Predictions of a model fitted to DFT for known or invented materials (not calculations):

crystal; space group; case; functional; remark; result
La0.5Y0.5LuO3/SrSnO3 on LaAl0.5In0.5O3(001); -; -; an ML model of a dielectric-dependent hybrid + SOC; this method failed a lab check; conduction-band edge of SrSnO3 above that of La0.5Y0.5LuO3 -3.2 eV
La3LiSiSe7; P63; -; ML-r2SCAN; -; static dielectric constant 16
rhombohedral NaU2Cu9S9; R-3; (3-2-12) face; ML-r2SCAN; -; surface energy per unit area 0.5 J/m2
Ag3MgSi6; P-3m1; -; ML-PBEsol; -; bulk modulus 87 GPa